Formula & Symmetry & Method & Remark & Highest optical phonon frequency at Γ [cm-1] \\
\hline
orthorhombic FeNiSiO4 & Pnma, no. 62 & ML-r2SCAN+U & without LO-TO splitting & 968 \\